Estimated by a model fitted to DFT

formula; functional; work of separation [J/m2]
trigonal BaSb₂O₆(10-12)/monoclinic YTaO₄(001); ML-r²SCAN+rVV10; 1.47
tetragonal PdHg(110)/A15 Nb₃Te(111); ML-r²SCAN+rVV10; 2.8